formula, symmetry, method, result
tetragonal LiCd2AlTe4, "I-42m, #121", ML-r²SCAN, r2SCAN electronic dielectric constant 6.43
hexagonal SrSe2, "P6_3/mmc, #194", ML-r²SCAN, r2SCAN electronic dielectric constant 5.09
tetragonal Hf3TiO8, "P-42m, #111", ML-PBEsol, high-frequency dielectric constant 5.60
trigonal K2TcO3F3, "P3m1, #156", ML-HSE06, high-frequency dielectric constant 2.51
triclinic CuHPS4, "P-1, #2", ML-HSE06, high-frequency dielectric constant 5.59
HgGa2Te3Se, P1, ML-r2SCAN and r2SCAN+rVV10, high-frequency dielectric constant 9.5
InZrSbO6, P-1, ML-HSE06, high-frequency dielectric constant 4.03
monoclinic CaLaAl3O7, "P2_1, #4", ML-HSE06, high-frequency dielectric constant 2.98
tetragonal GeSiSe4, "I-4, #82", ML-r2SCANh, high-frequency dielectric constant 6.23
monoclinic C6H8CdI2N4, "C2/c, #15", ML-HSE06, high-frequency dielectric constant 3.06
monoclinic K2PbIn2O6, "C2/m, #12", ML-HSE06, high-frequency dielectric constant 3.43
orthorhombic CsRb2Pb2F7, "Cmcm, #63", ML-r²SCAN, high-frequency dielectric constant 2.54